These calculated values have been blurred a little, so none is exact

hexagonal La2O3 (space group P-3m1), Ca(i) diffusion, charge state +2; approximate DFT-r2SCAN; migration barrier (within the (0 0 1) plane) 1.38 eV
zircon-type ZrSiO4 (space group I41/amd), Co(i) diffusion, charge state +3; approximate DFT-HSE06 (remark: At the highest saddle the closed shell isn't the lowest electronic state; If the spin changes on the way, to 4 unpaired electrons, the barrier in r2SCAN could be as low as 1.07 eV; If the spin changes on the way, to 4 unpaired electrons, the barrier in HSE06 could be as low as 0.86 eV; If the spin changes on the way, to 2 unpaired electrons, the barrier in r2SCAN in the smaller cell could be as low as 1.23 eV); migration barrier (along [0 0 1]) 2.01 eV
Si (space group Fd-3m), As migration by the vacancy mechanism, diamond-cubic, on Si's site, paired with a vacancy of Si, charge 0, unpaired electrons: 1; approximate DFT-r2SCAN; migration barrier (in all three dimensions) 1.11 eV
rutile TiO2 (space group P42/mnm), Fe(i) diffusion, charge state +3, unpaired electrons: 3; approximate DFT-r2SCAN (remark: The test that the top is a first-order saddle didn't settle; If the spin changes on the way, to 5 unpaired electrons, the barrier in r2SCAN could be as low as 0.20 eV; In HSE06 the form with 5 unpaired electrons is 0.30 eV lower, and its own barrier is 0.24 eV); migration barrier (along [0 0 1]) 0.77 eV
garnet Y3Al5O12 (space group Ia-3d), Co(i) diffusion, charge state 0, unpaired electrons: 1; approximate DFT-r2SCAN; migration barrier (in all three dimensions) 0.17 eV
polar orthorhombic HfO2 (space group Pca21), N(i) diffusion, charge state -3; approximate DFT-r2SCAN (remark: r2SCAN's barrier changed by -0.35 eV from the smaller supercell to the larger, so it may not be converged in the cell's size); migration barrier (along [0 0 1]) 1.09 eV
zinc-blende ZnS (space group F-43m), Al(i) diffusion, charge state +1; approximate DFT-r2SCAN; migration barrier (in all three dimensions) 1.19 eV
orthorhombic YF3 (space group Pnma), Sb(i) diffusion, charge state +3; approximate DFT-r2SCAN; migration barrier (along [0 1 0]) 1.43 eV